Estimates, from a fitted model

For each compound: ML-estimated volume per atom [Å³]; ML-estimated bulk modulus [GPa]; ML-estimated hardness [gigapascals]
AgHgPSe₃ | 24.2 33.4 1.30
Rb₃Na₂S₂NO₇ | 15.93 33.7 1.83
Ca₃InO₄F | 13.78 106 6.2
H₂O₉P₂Sn₂Zn (P2₁/c, No. 14) | 12.54 41.4 3.76
RbNiPO4 | 14.45 55 4.95
V₀.₈Nb₀.₈Hf₀.₄AlC₀.₅₇Si₀.₄₃ | 14.39 167 8.2
Ba2YBiN6 | 17.18 79 5.6
BaCe₃F₁₉PdRb₃ | 17.24 26.5 2.64
MoAsPCl₆O | 25.5 11.8 1.47
Ge₅H₁₀O₅Br₂ | 14.55 15.0 1.40
HfP2H18C6Cl4 | 12.21 9.4 1.22
CsPS2O9 | 15.58 21.4 2.39
K₂Na₁₂O₁₄S₂Zn | 14.00 46.5 2.26
Ca₃ZnAs₂O₉ | 13.16 91 5.1
CsNa₂HoP₂S₈ | 25.7 21.6 1.64
Na₂OsCBr₅O | 27.2 12.6 0.96